Estimated by a model fitted to DFT

Crystal  Space group  Case  Theory  Remark  Result
β-Ga2O3  -  first-neighbour pair formed by Ag on the Ga sublattice and Ge at a site normally held by Ga  ML-predicted HSE06  shallow levels aren't counted  transition level above valence band (+2/+1) 0.32 eV
HfZrO4  Pc  nearest-neighbor pair of a Co atom at an interstitial site and Lu in place of one Hf atom, an ordered alloy  surrogate HSE06  shallow levels aren't counted  transition level above valence band (+3/+2) 1 eV
4H-SiC  P63mc  1NN complex of substitutional P on the C site with the La-on-C substitution  surrogate HSE06  shallow levels aren't counted  transition level above valence band (+2/+1) 1.27 eV
α-SnO  P4/nmm  first-neighbour pair formed by the Ga-on-Sn substitution and the Zr_Sn substitutional defect  estimated HSE06  shallow levels aren't counted  +1/0 charge-state transition energy above the VBM 0.15 eV
α-quartz SiO2  P3221  nearest-neighbour pair of the V_O defect and Cd substituting for Si  estimated HSE06  shallow levels aren't counted  (+2/+1) level measured from the valence band maximum 0.21 eV
monoclinic HfO2  -  fluorine interstitial beside potassium at a hafnium site  estimated HSE06  shallow levels aren't counted  transition level for 0/-2 relative to the VBM 1.26 eV
cubic diamond (C)  -  B at a site normally held by C adjacent to one H atom in an interstitial position  ML-estimated HSE06  shallow levels aren't counted  -1/-2 level relative to the VBM 5.05 eV
cubic Y2O3  Ia-3  C on O's site next to interstitial Co  estimated HSE06  shallow levels aren't counted  +2/+1 ionization level above the VBM 2.7 eV
wurtzite AlN  -  nearest-neighbour configuration of a single C atom replacing Al and substitutional Se on the N site  ML-predicted HSE06  shallow levels aren't counted  +2/+1 ionization level above the VBM 3.05 eV
rhombohedral LaAlO3  R-3c  gallium in place of one lanthanum atom next to a missing lanthanum atom  ML-predicted HSE06  shallow levels aren't counted  +1/0 ionization level above the VBM 0.39 eV
zinc-blende GaAs  F-43m  Ag substituting for Ga with O on the As sublattice as its nearest neighbour  ML-estimated HSE06  shallow levels aren't counted  (0/-1) level measured from the valence band maximum 0.26 eV
bixbyite In2O3  -  nearest-neighbour configuration of Cu substituting for In and a single Hf atom replacing In  ML-estimated HSE06  shallow levels aren't counted  +2/+1 ionization level above the VBM 0.15 eV
alpha-Al2O3  R-3c  one Zn atom in place of a host Al atom and P substituting for Al side by side  ML-predicted HSE06  shallow levels aren't counted  E(+2/+1) − E_VBM 0.19 eV
wurtzite GaN  -  nearest-neighbour pair of Ca substituting for Ga and the Ta_Ga substitutional defect  ML-predicted HSE06  shallow levels aren't counted  +1/0 ionization level above the VBM 2.99 eV
hafnon, HfSiO4  -  P_Si-Cl_i pair  ML-estimated HSE06  shallow levels aren't counted  ε(-2/-4) above the valence band maximum 6.8 eV
rutile SnO2  P42/mnm  Li_Sn substitutional defect as a nearest neighbour of S occupying one O site  ML-HSE06  shallow levels aren't counted  location of ε(-1/-3) above the valence band edge 2.69 eV
Si-I  -  complex of interstitial Cu and an extra, interstitial H atom  ML-HSE06  shallow levels aren't counted  transition level above valence band (+2/0) 0.04 eV
Si2N2O  Cmc21  P_Si substitutional defect next to the Li_i defect  ML-predicted HSE06  shallow levels aren't counted  thermodynamic charge transition level (0/-2) from the valence band 5.18 eV
ZnTe  F-43m  nearest-neighbor pair of a Sn atom occupying a Zn site and Al replacing a Zn atom  ML-estimated HSE06  shallow levels aren't counted  +3/+1 ionization level above the VBM 0.64 eV
beta-Si3N4  P63/m  nitrogen vacancy paired with a beryllium interstitial  ML-predicted HSE06  shallow levels aren't counted  ε(-1/-2) above the valence band maximum 4.83 eV
crystalline InGaZnO4, with Ga and Zn ordered in rows  -  B on the Ga sublattice and Fe on the Zn sublattice side by side  ML-HSE06  shallow levels aren't counted  location of ε(+1/0) above the valence band edge 2.17 eV
ZB InP  -  nearest-neighbor pair of a Na_In substitution and B substituting for In  ML-predicted HSE06  shallow levels aren't counted  0/-1 ionization level above the VBM 0.22 eV
monoclinic ZrO2  P21/c  B_Zr-Sc_Zr pair  estimated HSE06  shallow levels aren't counted  energy of the +1/0 transition above the valence band top 0.75 eV
zinc-blende SiGe  F-43m  I substituting for Ge next to a V_Si vacancy, an ordered alloy  ML-HSE06  shallow levels aren't counted  +1/0 level, VBM-referenced 0.42 eV